Formula & Theory & Remark & Estimated Tauc gap energy ET [eV] \\
\hline
amorphous B47Y35P18 oxide & ML-r2SCAN with HSE06's shift & a learned potential made the glass; this method failed a lab check & 6.79 \\
melt-quenched amorphous Zr0.43Al0.32La0.25O1.715 & ML-r2SCAN with HSE06's shift & a learned potential made the glass; this method failed a lab check & 5.40 \\
melt-quenched amorphous Si0.58P0.27Zn0.1Y0.05O2.01 & ML-r2SCAN with HSE06's shift & a learned potential made the glass; this method failed a lab check & 6.56 \\
melt-quenched amorphous Ta0.5Bi0.32Pb0.12B0.06O1.94 & ML-r2SCAN with HSE06's shift & a learned potential made the glass; this method failed a lab check & 4.04 \\
melt-quenched amorphous Zn0.43Zr0.39Hf0.09Y0.09O1.525 & ML-r2SCAN with HSE06's shift & a learned potential made the glass; this method failed a lab check & 4.72 \\
melt-quenched amorphous As9Ga84Te7 & ML-r2SCAN with HSE06's shift & a learned potential made the glass; this method failed a lab check & 0.82 \\
melt-quenched amorphous B0.77Ge0.23OxNy (N/(N+O) = 0.35) & ML-r2SCAN with HSE06's shift & a learned potential made the glass; this method failed a lab check & 4.61 \\
melt-quenched amorphous Ta0.54La0.4Ge0.06O2.07 & ML-r2SCAN with HSE06's shift & a learned potential made the glass; this method failed a lab check & 5.04 \\
melt-quenched amorphous Ti0.69Al0.31O1.845 & ML-r2SCAN with HSE06's shift & a learned potential made the glass; this method failed a lab check & 4.09 \\
melt-quenched amorphous Nb31S42Sn27 & ML-r2SCAN with HSE06's shift & a learned potential made the glass; this method failed a lab check & 1.61 \\
amorphous Ni75Si17Ti8 oxide & ML-r2SCAN with HSE06's shift & a learned potential made the glass; this method failed a lab check & 4.20 \\
amorphous Bi77Zr23 oxide & ML-r2SCAN with HSE06's shift & a learned potential made the glass; this method failed a lab check & 3.18 \\
melt-quenched amorphous As33Cu15Te52 & ML-r2SCAN with HSE06's shift & a learned potential made the glass; this method failed a lab check & 0.68 \\
melt-quenched amorphous Si0.81Mg0.19OxNy (N/(N+O) = 0.3) & ML-r2SCAN with HSE06's shift & a learned potential made the glass; this method failed a lab check & 5.50 \\
amorphous Ti71B29 oxynitride with 47% N & ML-r2SCAN with HSE06's shift & a learned potential made the glass; this method failed a lab check & 3.04 \\
amorphous Ge5Te72Se23 & ML-r2SCAN with HSE06's shift & a learned potential made the glass; this method failed a lab check & 0.61 \\
amorphous TiO$_2$-HfO$_2$-Al$_2$O$_3$ (molar ratio 44.8:40.2:14.9) & ML-r2SCAN with HSE06's shift & a learned potential made the glass; this method failed a lab check & 4.25 \\
melt-quenched amorphous Zr0.86Y0.14O1.93 & ML-r2SCAN with HSE06's shift & a learned potential made the glass; this method failed a lab check & 5.11 \\
amorphous Hf57Si39Ta4 oxide & ML-r2SCAN with HSE06's shift & a learned potential made the glass; this method failed a lab check & 5.60 \\
melt-quenched amorphous Ge16S37Te47 & ML-r2SCAN with HSE06's shift & a learned potential made the glass; this method failed a lab check & 0.86 \\
melt-quenched amorphous Te0.8Nb0.2O2.1 & ML-r2SCAN with HSE06's shift & a learned potential made the glass; this method failed a lab check & 3.54 \\
melt-quenched amorphous Si0.75Zr0.2Ti0.05O2 & ML-r2SCAN with HSE06's shift & a learned potential made the glass; this method failed a lab check & 5.32 \\
melt-quenched amorphous Si0.57Al0.25Ba0.18OxNy (N/(N+O) = 0.36) & ML-r2SCAN with HSE06's shift & a learned potential made the glass; this method failed a lab check & 4.95 \\
melt-quenched amorphous Sn0.55Ca0.25Zn0.1Hf0.1O1.65 & ML-r2SCAN with HSE06's shift & a learned potential made the glass; this method failed a lab check & 3.11 \\
amorphous Ge30Sb56Te14 & ML-r2SCAN with HSE06's shift & a learned potential made the glass; this method failed a lab check & 0.27 \\
amorphous Zr80La20 oxynitride with 11% N & ML-r2SCAN with HSE06's shift & a learned potential made the glass; this method failed a lab check & 3.93 \\
melt-quenched amorphous In11Se40Te49 & ML-r2SCAN with HSE06's shift & a learned potential made the glass; this method failed a lab check & 0.71 \\
melt-quenched amorphous S31Sc13Se56 & ML-r2SCAN with HSE06's shift & a learned potential made the glass; this method failed a lab check & 1.64 \\
melt-quenched amorphous Hf0.78Sc0.14Ti0.08O1.93 & ML-r2SCAN with HSE06's shift & a learned potential made the glass; this method failed a lab check & 4.50 \\
melt-quenched amorphous Li0.65B0.21Al0.08Ge0.06O0.88 & ML-r2SCAN with HSE06's shift & a learned potential made the glass; this method failed a lab check & 5.48 \\
melt-quenched amorphous Ge11S38Sb51 & ML-r2SCAN with HSE06's shift & a learned potential made the glass; this method failed a lab check & 0.55 \\
melt-quenched amorphous S37Te30Zr33 & ML-r2SCAN with HSE06's shift & a learned potential made the glass; this method failed a lab check & 1.52 \\